# Surrogate-model predictions for real and hypothetical materials

(0001)-oriented Cr₂MgRb₄O₆Cl₆ surface [No. 166]
functional: ML-r2SCAN
ionization energy: 6.40 eV